Task: estimate the ML-r2SCAN+U result for CaFeIrO6 [Pbca].
Answer: hole mass 6.8 m_e

Task: estimate the ML-r2SCAN+U result for monoclinic CoYF6 [C2].
Answer: hole mass 16.7 m_e

Q: What does ML-r2SCAN+rVV10 give for triclinic PdTe2Cl6 [P-1]?
A: The hole mass is 3.02 m_e.

Task: estimate the ML-r2SCAN+rVV10 result for orthorhombic In5ZnSm3S13 [Imm2].
Answer: hole mass 1.74 m_e

Task: estimate the ML-r²SCAN result for rhombohedral Tl2GeF6 [R-3m].
Answer: hole mass 2.69 m_e

Q: What does ML-r2SCAN+rVV10 give for monoclinic Ga3NaRb4H9Cl3 [C2/m]?
A: The hole mass is 4.2 m_e.

Q: What does ML-r²SCAN give for Cs5Dy(CO3)Se3 [P-1]?
A: The hole mass is 7.4 m_e.

Q: What does ML-r²SCAN give for monoclinic Al2BaGe2O8 [C2/c]?
A: The hole mass is 15.4 m_e.

Q: What does ML-r2SCAN+rVV10 give for trigonal SnInScCl6 [P312]?
A: The hole mass is 1.42 m_e.

Q: What does ML-r²SCAN give for monoclinic RbC2AsH6S2 [C2/c]?
A: The hole mass is 4.8 m_e.

Q: What does ML-r²SCAN give for monoclinic TiCaSi2O7 [P2/m]?
A: The hole mass is 3.6 m_e.

Q: What does ML-r²SCAN give for monoclinic LiAsP2O7 [C2]?
A: The hole mass is 3.07 m_e.

Task: estimate the ML-r2SCAN+U result for triclinic FeCr7Mg16Hf8O48 [P-1].
Answer: hole mass 13.1 m_e

Q: What does ML-r²SCAN give for Ca2(CO3)F2 [Pbcn]?
A: The hole mass is 8.5 m_e.

Task: estimate the ML-r²SCAN result for tetragonal CaRb2I2O7 [I4/mmm].
Answer: hole mass 1.82 m_e

Q: What does ML-r2SCAN+rVV10 give for orthorhombic BaO3 [P21212]?
A: The hole mass is 5.4 m_e.